Estimates for ideal, clean interfaces

Calculations on Pnma Sr2Si(001) on R-3 MnTiO3(01-12) with ML-predicted r2SCAN+rVV10 yield a work of separation (WoS) of 1.3 J/m².

Calculations on I4/mmm TaNi2(001) on Fm-3m Na2S(111) with ML-predicted r2SCAN+rVV10 (remark: this method failed a lab check: work of separation) yield a work of separation (WoS) of 0.81 J/m².

With ML-predicted r2SCAN+rVV10, we obtain for Cmcm TaB(001) on Pbcn W2C(101) a work of separation (WoS) of 5.34 J/m².

Calculations on Fe(110) on TaN-ended Ta2N(11−21) (ε-Fe2N structure) with ML-predicted r2SCAN+rVV10 (remark: this method has passed no lab check, and failed one on pairs that react) yield an interfacial cleavage energy of 4.19 J/m².

With ML-predicted r2SCAN+rVV10, we obtain for P-4m2 InGaP₂(100) [zincblende (110)]/Pmc2₁ AlInN₂(100) [wurtzite (11-20)] a work of separation (WoS) of 1.53 J/m².

With ML-predicted r2SCAN+rVV10, we obtain for Fm-3m LaSb(100) on R-3m MgCN2(01-12) (remark: this method failed a lab check: work of separation) a work of separation (WoS) of 0.54 J/m².

With ML-predicted r2SCAN+rVV10, we obtain for P6/mmm YSi2(11-20) on Cmcm YSi(001) a work of separation (WoS) of 1.49 J/m².

Calculations on C2/m Ga₄GeO₈(20-1)/F-43m AlSb(111)B with ML-predicted r2SCAN+rVV10 yield a work of separation (WoS) of 0.92 J/m².

Calculations on Fm-3m Pt(111)/P-3m1 Ac₂O₃(0001) with ML-predicted r2SCAN+rVV10 (remark: this method failed a lab check: work of separation) yield a work of separation (WoS) of 2 J/m².

Calculations on I4/mmm Y₂BiO₂(103)/I4/mmm Gd₂BiO₂(101) with ML-predicted r2SCAN+rVV10 yield a work of separation (WoS) of 1.25 J/m².

With ML-predicted r2SCAN+rVV10, we obtain for Fm-3m Co₂FeAl(100)/I4/mmm VNi₃(001) a work of separation (WoS) of 5.15 J/m².

With ML-predicted r2SCAN+rVV10, we obtain for P-3m1 Co₂AlSi₂(0001)/I-42d CuGaSe₂(101) (remark: this method failed a lab check: work of separation) a work of separation (WoS) of 1.25 J/m².

With ML-predicted r2SCAN+rVV10, we obtain for I4₁md NbAs(001)/Pnma LaBO₃(101) (remark: this method failed a lab check: work of separation) a work of separation (WoS) of 1.05 J/m².

With ML-predicted r2SCAN+rVV10, we obtain for P6₃/mmc NbSe₂(0001)/P6/mmm YB₂(10-11) a work of separation (WoS) of 1.66 J/m².

With ML-predicted r2SCAN+rVV10, we obtain for Pnma PrScO₃(100)/Imma NiFe₂O₄(100) [spinel (110)] a work of separation (WoS) of 2.72 J/m².

Calculations on P6/mmm YCu₅(11-21)/Pm-3m CsBr(110) with ML-predicted r2SCAN+rVV10 (remark: this method failed a lab check: work of separation) yield a work of separation (WoS) of 0.53 J/m².